Quick answer: Sn3Co5LaSbP9 has a room-temperature ML-estimated bulk modulus of 140 GPa.

Quick answer: FeNi2Zr6 has a room-temperature ML-estimated bulk modulus of 100 GPa.

Quick answer: LiNa3(CoO3)2 has a room-temperature ML-estimated bulk modulus of 52 GPa.

Quick answer: P63/mmc CrAs0.8Sb0.2 has a room-temperature ML-estimated bulk modulus of 100 GPa.